Estimated by a model fitted to DFT

At the ML-r²SCAN+rVV10 level, MoGe<sub>2</sub>(101) on top of V<sub>2</sub>AlC(0001) shows a work of separation W<sub>sep</sub> of 4.4 J/m^2.